Properties predicted by machine learning for materials that may not exist (not first-principles results)

| Crystal | Symmetry | Theory | Vibrational free energy (100 K) [meV/atom] |
|---|---|---|---|
| potassium thulium lutetium telluride K3TmLu2Te6 | P21, monoclinic | ML-r2SCAN+rVV10 | 9.7 |
| zirconium titanium carbide Zr2TiC3 | P-3m1, trigonal | ML-r2SCAN | 72.1 |
| NdSbSe | Pnma, orthorhombic | ML-r2SCAN+rVV10 | 15.8 |
| Sr4As2O | Amm2 | ML-r2SCAN+rVV10 | 20.3 |
| Ag2MnHf6Br18 | P1 | ML-r2SCAN+U | 12.0 |
| lanthanum platinum thorium nitride LaPtThN3 | Imm2, orthorhombic | ML-r2SCAN | 47.4 |
| PtGa8LaBrO9 | P-1, triclinic | ML-r2SCAN | 54.1 |
| BaTiGe3O9 | P-6c2 | ML-r2SCAN | 70.5 |
| K2GeF6 | P63mc | ML-r2SCAN | 46.1 |
| KZrGe4Rh2 | P21/m | ML-r2SCAN | 24.6 |
| barium tin titanium oxide Ba3Sn2TiO9 | P-3m1, trigonal | ML-r2SCAN | 53.9 |
| Na3LiDy4S8 | C2/c | ML-r2SCAN+rVV10 | 29.5 |